A fitted model's guesses:

[ML-HSE06+SOC] GaAs₁₋ₓSbₓ (x = 0.9375)/Zn₀.₂₅Mg₀.₇₅Se₀.₇₅Te₀.₂₅ interface grown on InP(001) (remark: this method failed a lab check): valence-band offset (first layer minus the second layer) = 1.86 eV
[ML-r2SCAN] C16H13NO3S2 [P21] (remark: without LO-TO splitting): maximum zone-center phonon frequency (no LO-TO splitting) = 3207 cm⁻¹
[ML-r2SCANh] Ca₃Ti₄S₃O₂₀ [#13]: static relative permittivity = 17.4
[ML-r2SCAN] Rh₃Bi–SiO₂ interface (remark: a learned potential made the glass): work of separation W_sep without relaxation = 0.08 J/m2
[ML-r2SCAN] Zn₄SiO₆ [#122]: high-frequency dielectric constant ε_∞ (r2SCAN) = 3.46
[ML-HSE06+SOC] Al₀.₆₈₇₅Ga₀.₃₁₂₅As₀.₅₆₂₅Sb₀.₄₃₇₅/AlₓGa₁₋ₓAs (x = 0.3125) interface grown on GaAs(001) (remark: this method failed a lab check): valence-band offset (first layer minus the second layer) = 0.48 eV
[an ML model of a dielectric-dependent hybrid+SOC] LaScₓLu₁₋ₓO₃ (x = 0.5)/AgSbO₃ interface grown on PrScO₃(001) (remark: this method failed a lab check): conduction-band offset (second layer minus the first layer) = -4.04 eV
[ML-r2SCAN] Nd₂Cu(SO₄)₂(TeO₃)₂ [#2], evaluated at temperature T = 300 K: κ_lat without phonon-isotope scattering = 1.77 W m-1 K-1